Approximate values from a learned model for real and hypothetical materials

When Zn6NiK2 (P321) is calculated with ML-DFT-r2SCAN, the lowest bare plasma energy over all polarisations is 2.94 eV. We ran ML-DFT-r2SCAN on Ir13Cr6La4 (C2/m) and found that its lowest bare plasma energy over all polarisations is 1.66 eV. We ran ML-DFT-r2SCAN on Ir3CoZr2Mg4Sr2 (P2/m) and found that its lowest bare plasma energy over all polarisations is 1.89 eV. When CeMoSn (P63/mmc) is calculated with ML-DFT-r2SCAN, the lowest bare plasma energy over all polarisations is 2.29 eV. When SnSc3 (P6_3/mmc) is calculated with ML-DFT-r2SCAN, the lowest bare plasma energy over all polarisations is 2.43 eV. We ran ML-DFT-r2SCAN on InPd3Sr2As4 (P-4m2) and found that its lowest bare plasma energy over all polarisations is 2.01 eV. We ran ML-DFT-r2SCAN on Ga4Mg2LaCa (Amm2) and found that its lowest bare plasma energy over all polarisations is 2.72 eV. We ran ML-r2SCAN+rVV10 on Pd2AgSe3 (P-3m1) and found that its lowest bare plasma energy over all polarisations is 0.91 eV.